These calculated values have been blurred a little, so none is exact

Interstitial O with the Hf-on-Al substitution as its nearest neighbour in sapphire (Al2O3) was studied in approximate HSE06 (remark: the host may rearrange around Hf_Al–O_i(-2)), where its complex binding energy for total charge -2 equals 1.18 eV.